A machine-learned model estimated all of the following values to approximate the stated functional; they are not calculations or measurements. Some random noise has been added.

Checked the ML-predicted r2SCAN+rVV10 relaxed work of adhesion for an interface holding 11.8 atoms of N per square nanometre between Au(111) and Re-ended ReB2(0001) (rhenium diboride structure) (remark: this method has passed no lab check, and failed one on pairs that react) and got 1.44 J/m².
With ML-predicted r2SCAN, the work of separation (relaxed, with the impurity staying on whichever surface gives the lower energy) for an overlayer of Zn(0001) on TiO2(110) (rutile structure) with 5.2 atoms/nm² of S at the buried interface (remark: not checked against measurements) is about 0.9 J/m2.
Modelling substitutional As on the Ge site adjacent to the S_Ge substitutional defect in Ge (Fd-3m) with ML-predicted HSE06, one finds that the complex binding energy (sum of the two neutral formation energies minus that of the neutral pair) is about 0.95 eV.
When an interface between WSi2 and Si(001) containing C on the Si sublattice (remark: an idealized interface) is treated with ML-predicted r2SCAN, the interfacial segregation energy (energy at the preferred interface site, taking the semiconductor interior as zero) is 0.43 eV.
Density functional theory with ML-predicted HSE06 puts the neutral binding energy (referenced to the two isolated neutral defects, positive if pairing is favoured) for a substitutional Na atom adjacent to one Ni atom in place of a host Si atom in silicon at 2.2 eV.
We report the ML-predicted HSE06 complex binding energy (sum of the two neutral formation energies minus that of the neutral pair) for Y at a site normally held by Si directly beside a single Ni atom replacing Si in silicon as 2.33 eV.
Note on a vacancy with four Mg on neighbouring lattice sites in Si after capturing a single O interstitial: attachment energy (one extra neutral interstitial joining a neutral cluster, positive if bound) with ML-predicted HSE06 is 3.8 eV.
In the case of the Pt(111)/antifluorite-type Li2O(111) stack with H at a dose of 9.5e14 cm^-2 between the layers (remark: not checked against measurements), the separation energy per unit area (after relaxation, impurity kept on the side that minimizes the energy) from ML-predicted r2SCAN is about 0.89 J/m2.
Method: ML-predicted HSE06; property: total binding energy (neutral cluster relative to all its separate neutral parts, positive if bound); structure: a vacancy with one As and three C on neighbouring lattice sites in Si; value: 3.4 eV.
Checked the ML-predicted r2SCAN segregation energy (energy change on moving the dopant from inside the semiconductor to its most stable interface site) for the Zn/Si(001) heterointerface hosting an extra F atom between lattice sites (remark: an idealized interface) and got about -1.6 eV.
For reference, the ML-predicted HSE06 pair dissociation energy (energy needed to split the neutral pair into isolated neutral defects) for Y substituting for Si and an extra Cr atom between lattice sites on neighbouring sites in Si (Fd-3m) is 2.04 eV.
According to ML-predicted r2SCAN, the segregation energy (best interface site versus semiconductor bulk, negative values favour pile-up) for the Mn interstitial at the interface that Si(111) forms with CoSi2 (remark: an idealized interface) equals about -2.7 eV.
The ML-predicted HSE06 functional places the binding energy (energy released when two neutral defects form a neutral pair) for an extra Mo atom between lattice sites immediately neighbouring the H_S substitutional defect in zinc-blende ZnS at 3.1 eV.
Here the bulk-to-interface segregation energy for substitutional Ga on the Si site at the plane of contact between IrSi and SiGe(110) (remark: an idealized interface) is given by ML-predicted r2SCAN as -0.1 eV.
With exchange and correlation described by ML-predicted HSE06, the complex binding energy (sum of the two neutral formation energies minus that of the neutral pair) for the 1NN complex of the Cu_i defect with one F atom in place of a host N atom in bulk hexagonal BN is 3.9 eV.
